{"formula": "Ca4 O24 Pu3 Ti5", "sg": "P1", "xc": "ML-r2SCANh", "high-frequency dielectric constant ε∞": 4.88}
{"formula": "amorphous Zn83Si9Ga8 oxide", "xc": "ML-r2SCAN", "remark": "a learned potential made the glass", "zero-frequency dielectric constant": 11.4}
{"formula": "amorphous Al59Zr27W14 oxide", "xc": "ML-r2SCAN", "remark": "a learned potential made the glass", "zero-frequency dielectric constant": 12.6}
{"formula": "interface between Ca(111) and WSi2(101) (molybdenum disilicide structure)", "xc": "ML-r2SCAN+rVV10", "remark": "this method failed a lab check", "work of separation W_sep [J m-2]": 2.51}
{"formula": "Al1 B1 Be1 O4", "sg": "Pc", "case": "(010) surface plane", "xc": "ML-r2SCAN", "surface energy σ [J m-2]": 1.32}
{"formula": "bilayer NiOI2", "xc": "ML-r2SCAN+rVV10", "remark": "this method failed a lab check", "ideal work of separation [J m-2]": 0.274}
{"formula": "a-HfO2/VW interface", "xc": "ML-r2SCAN", "remark": "a learned potential made the glass; this method failed a lab check", "EWF [eV]": 3.81}
{"formula": "Cd1 Hg1 Se4 Zn2", "sg": "I-42m", "case": "vacancy on the Hg sublattice (V_Hg), in the growth that favours it most", "xc": "ML-r2SCAN+rVV10 with HSE06 band edges", "remark": "further charges may be stable", "midgap formation energy [eV]": 1.44}
{"formula": "GaAs(100) on top of SrMnO3(100)", "xc": "ML-r2SCAN+rVV10 with HSE06 band edges", "VBO (GaAs relative to SrMnO3) [eV]": 1.36}
{"formula": "As1 Rb1 S4 Sr1", "sg": "Fmm2", "xc": "ML-r2SCAN+rVV10", "formation energy per atom [eV per atom]": -1.20}
{"formula": "Ba1 Mn1 Sn1", "sg": "P3m1", "case": "(0001) surface plane", "xc": "ML-r2SCAN", "E_vac − EF [eV]": 1.73}
{"formula": "Ca1 Sn5 Te6", "sg": "P-1", "xc": "ML-r2SCAN+rVV10", "shear modulus μ [GPa]": 25.6}